# Learned estimates of DFT results for known or invented materials

a-Nb0.7Al0.3O2.2 deposited on GaP / ML-r2SCAN with hybrid band edges (remark: a learned potential made the glass; this method failed a lab check) / electron barrier 0.39 eV
a-Al0.6Zr0.4O1.7 deposited on GaN / ML-r2SCAN with hybrid band edges (remark: a learned potential made the glass; this method failed a lab check) / electron barrier 2.08 eV
a-Sn0.8Nb0.2O2.1 deposited on GaN / ML-r2SCAN with hybrid band edges (remark: a learned potential made the glass; this method failed a lab check) / electron barrier -0.56 eV
a-Be0.8Si0.2O1.2 deposited on 4H-SiC / ML-r2SCAN with hybrid band edges (remark: a learned potential made the glass; this method failed a lab check) / electron barrier 2.21 eV
a-Nb0.6Y0.4O2.1 deposited on 4H-SiC / ML-r2SCAN with hybrid band edges (remark: a learned potential made the glass; this method failed a lab check) / electron barrier -0.28 eV
a-Ta0.8Tb0.2O2.3 deposited on 4H-SiC / ML-r2SCAN with hybrid band edges (remark: a learned potential made the glass; this method failed a lab check; 4f levels left out) / electron barrier 0.34 eV
a-GaYO3 deposited on GaN / ML-r2SCAN with hybrid band edges (remark: a learned potential made the glass; this method failed a lab check) / electron barrier 0.98 eV
a-Hf0.8Be0.2O1.8 deposited on GaN / ML-r2SCAN with hybrid band edges (remark: a learned potential made the glass; this method failed a lab check) / electron barrier 1.99 eV
amorphous Pr0.7Tm0.3O1.5 on monolayer WSe2 / ML-r2SCAN with hybrid band edges (remark: a learned potential made the glass; this method failed a lab check; 4f levels left out) / electron barrier 2.90 eV
amorphous La0.6Y0.4O0.91P0.39 on GaN / ML-r2SCAN with hybrid band edges (remark: a learned potential made the glass; this method failed a lab check) / electron barrier 0.96 eV
a-Y0.7P0.3O1.8 deposited on InP / ML-r2SCAN with hybrid band edges (remark: a learned potential made the glass; this method failed a lab check) / electron barrier 3.33 eV
a-Nb0.6Ge0.4O2.3 deposited on 1L-MoS2 / ML-r2SCAN with hybrid band edges (remark: a learned potential made the glass; this method failed a lab check) / electron barrier 0.74 eV
amorphous Hf0.9Er0.1O1.67N0.19 on 4H-SiC / ML-r2SCAN with hybrid band edges (remark: a learned potential made the glass; this method failed a lab check; 4f levels left out) / electron barrier 0.58 eV
a-P2Zr2O9 deposited on 4H-SiC / ML-r2SCAN with hybrid band edges (remark: a learned potential made the glass; this method failed a lab check) / electron barrier 2.02 eV
amorphous Er0.6Sc0.4O1.5 on 4H-SiC / ML-r2SCAN with hybrid band edges (remark: a learned potential made the glass; this method failed a lab check; 4f levels left out) / electron barrier 0.22 eV
a-Ti0.6Al0.4O1.31N0.33 deposited on 4H-SiC / ML-r2SCAN with hybrid band edges (remark: a learned potential made the glass; this method failed a lab check) / electron barrier -0.50 eV
a-Ge0.9Y0.1O1.95 deposited on SiGe3 / ML-r2SCAN with hybrid band edges (remark: a learned potential made the glass; this method failed a lab check) / electron barrier 1.03 eV
amorphous Ti0.7Ga0.3O1.85 on 4H-SiC / ML-r2SCAN with hybrid band edges (remark: a learned potential made the glass; this method failed a lab check) / electron barrier -0.16 eV
a-Si0.7Zr0.3O2 deposited on InP / ML-r2SCAN with hybrid band edges (remark: a learned potential made the glass; this method failed a lab check) / electron barrier 3.67 eV
amorphous La0.6Si0.4O1.24N0.31 on InP / ML-r2SCAN with hybrid band edges (remark: a learned potential made the glass; this method failed a lab check) / electron barrier 2.70 eV
a-Zn0.8Nb0.2O1.8N0.2 deposited on 4H-SiC / ML-r2SCAN with hybrid band edges (remark: a learned potential made the glass; this method failed a lab check) / electron barrier -0.27 eV
a-P0.5Si0.5O1.64N0.41 deposited on InGaAs2 / ML-r2SCAN with hybrid band edges (remark: a learned potential made the glass; this method failed a lab check) / electron barrier 4.60 eV
a-Ti0.7Si0.3O2 deposited on 1L-WSe2 / ML-r2SCAN with hybrid band edges (remark: a learned potential made the glass; this method failed a lab check) / electron barrier 0.02 eV
a-Al0.8In0.2O1.09N0.27 deposited on GaN / ML-r2SCAN with hybrid band edges (remark: a learned potential made the glass; this method failed a lab check) / electron barrier 0.49 eV